1. monoclinic La4PNS2 in P2/m, neutral missing N atom, N-rich chemical potentials: ML-DFT-r2SCAN E_form 3.8 eV